Output of a DFT surrogate for possibly hypothetical materials

[ML-r2SCANh] ordered CuGe0.875Si0.125As1.5P0.5 in P1: V/N = 20.0 Å³ per atom
[ML-r2SCAN+rVV10] Y6GeSi2S3 in C2/m: formation energy with SOC = -1.63 eV/atom
[ML-r²SCAN] BaAuSF in Cmme, 300 K: four-phonon scattering as a percentage of all scattering of heat-carrying phonons = 14.6
[ML-r²SCAN] Ca2Cu15Al2 in R-3m: interband ε_2 at 0.75 eV = 73
[ML-r2SCAN+rVV10] Im-3m Mo(110) on Fd-3m YIr2(110): CPD = 0.08 eV
[ML-r2SCAN+rVV10] Li2MgGeTe4 in I-42m, 300 K: four-phonon scattering as a percentage of all scattering of heat-carrying phonons = 17.5
[ML-r²SCAN] Mo5B4 in P6/mmm: highest magnetic moment on any atom = 0.256 Bohr magnetons
[ML-r²SCAN] Zr12Zn3In in P4/mmm: g(E_F) = 0.81 per eV per atom
[ML-r2SCAN+rVV10] HfZrSeS5 in Pm: rate of change of the band gap with pressure = -39 meV/GPa
[ML-r²SCAN] TiIrSi4 in I4/mcm (remark: probably metallic, and in good metals electrons carry most of the heat): amorphous limit of the lattice thermal conductivity = 1.21 W m-1 K-1
[ML-r²SCAN] Cs2Zn(N3)4 in Pca2_1: energy separation between the two highest valence bands = 0.000 eV
[ML-r²SCAN] Y3Sc3Cu4 in Cmcm: d ln M/d ln V = 0.37